Within ML-r2SCAN, a-SiO2/a-HfO2 (oxide layer: 75% Ti + 25% Sr) (remark: a learned potential made the glass; this method failed a lab check; the HfO2 is largely crystalline) is found to have a Vth change of -0.39 V. a-SiO2/a-HfO2 (oxide layer: 50% C + 50% Ca) was studied in ML-r2SCAN (remark: a learned potential made the glass; this method failed a lab check; the HfO2 is largely crystalline), where its Vth change equals -0.77 V. Within ML-r2SCAN, a-SiO2/a-HfO2 (oxide layer: 50% P + 50% Nd) (remark: a learned potential made the glass; this method failed a lab check; the HfO2 is largely crystalline) is found to have a Vth change of -0.44 V. amorphous SiO2/HfO2 with an oxide layer of 75% Ta and 25% Sc was studied in ML-r2SCAN (remark: a learned potential made the glass; this method failed a lab check; the HfO2 is largely crystalline), where its Vth change equals -0.12 V. Within ML-r2SCAN, amorphous SiO2/HfO2 with a dipole layer of Yb oxide (remark: a learned potential made the glass; this method failed a lab check; the HfO2 is largely crystalline) is found to have a Vth change of -0.25 V. a-SiO2/a-HfO2 (oxide layer: 75% Zr + 25% Sc) was studied in ML-r2SCAN (remark: a learned potential made the glass; this method failed a lab check; the HfO2 is largely crystalline), where its Vth change equals -0.09 V. Within ML-r2SCAN, a-SiO2/a-HfO2 (oxide layer: 75% Sc + 25% Po) (remark: a learned potential made the glass; this method failed a lab check; the HfO2 is largely crystalline) is found to have a Vth change of -0.56 V. Within ML-r2SCAN, amorphous SiO2/HfO2 with an oxide layer of 75% Ta and 25% Pr (remark: a learned potential made the glass; this method failed a lab check; the HfO2 is largely crystalline) is found to have a Vth change of -0.24 V. amorphous SiO2/HfO2 with an oxide layer of 50% Nb and 50% Ho, at 10.9×10¹⁴ cations/cm² was studied in ML-r2SCAN (remark: a learned potential made the glass; this method failed a lab check; the HfO2 is largely crystalline), where its Vth change equals -0.14 V. a-SiO2/a-HfO2 (oxide layer: 75% Zr + 25% Te) was studied in ML-r2SCAN (remark: a learned potential made the glass; this method failed a lab check; the HfO2 is largely crystalline), where its Vth change equals -0.31 V. Within ML-r2SCAN, amorphous SiO2/HfO2 with an oxide layer of 50% Pb and 50% Ti (remark: a learned potential made the glass; this method failed a lab check; the HfO2 is largely crystalline) is found to have a Vth change of -0.49 V. Within ML-r2SCAN, amorphous SiO2/HfO2 with an oxide layer of 50% Mg and 50% Sr (remark: a learned potential made the glass; this method failed a lab check; the HfO2 is largely crystalline) is found to have a Vth change of -0.82 V. Within ML-r2SCAN, a-SiO2/a-HfO2 (oxide layer: 75% C + 25% Dy) (remark: a learned potential made the glass; this method failed a lab check; the HfO2 is largely crystalline) is found to have a Vth change of -0.50 V. Within ML-r2SCAN, a-SiO2/a-HfO2 (oxide layer: 50% Tc + 50% Mo) (remark: a learned potential made the glass; this method failed a lab check; the HfO2 is largely crystalline) is found to have a Vth change of -0.22 V. a-SiO2/a-HfO2 (oxide layer: 75% Y + 25% Ce) was studied in ML-r2SCAN (remark: a learned potential made the glass; this method failed a lab check; the HfO2 is largely crystalline), where its Vth change equals -0.44 V. Within ML-r2SCAN, a-SiO2/a-HfO2 (oxide layer: 75% Rb + 25% Yb) (remark: a learned potential made the glass; this method failed a lab check; the HfO2 is largely crystalline) is found to have a Vth change of -1.75 V. a-SiO2/a-HfO2 (oxide layer: 75% Ce + 25% Ca) was studied in ML-r2SCAN (remark: a learned potential made the glass; this method failed a lab check; the HfO2 is largely crystalline), where its Vth change equals -0.55 V. Within ML-r2SCAN, amorphous SiO2/HfO2 with an oxide layer of 75% Ga and 25% Ra (remark: a learned potential made the glass; this method failed a lab check; the HfO2 is largely crystalline) is found to have a Vth change of -0.37 V. amorphous SiO2/HfO2 with an oxide layer of 50% Ge and 50% Ce was studied in ML-r2SCAN (remark: a learned potential made the glass; this method failed a lab check; the HfO2 is largely crystalline), where its Vth change equals -0.40 V. Within ML-r2SCAN, an amorphous SiO2–HfO2 dielectric stack whose gadolinium oxide interlayer contains 10.9×10¹⁴ cations per square centimetre (remark: a learned potential made the glass; this method failed a lab check; the HfO2 is largely crystalline) is found to have a Vth change of -0.45 V. a-SiO2/a-HfO2 (oxide layer: 50% Be + 50% Tl) was studied in ML-r2SCAN (remark: a learned potential made the glass; this method failed a lab check; the HfO2 is largely crystalline), where its Vth change equals -0.72 V. a-SiO2/a-HfO2 (oxide layer: 75% Ga + 25% Ac) was studied in ML-r2SCAN (remark: a learned potential made the glass; this method failed a lab check; the HfO2 is largely crystalline), where its Vth change equals -0.16 V. Within ML-r2SCAN, a-SiO2/a-HfO2 (oxide layer: 50% Ac + 50% Ta) (remark: a learned potential made the glass; this method failed a lab check; the HfO2 is largely crystalline) is found to have a Vth change of -0.38 V. a-SiO2/a-HfO2 (oxide layer: 75% B + 25% In) was studied in ML-r2SCAN (remark: a learned potential made the glass; this method failed a lab check; the HfO2 is largely crystalline), where its Vth change equals -0.13 V.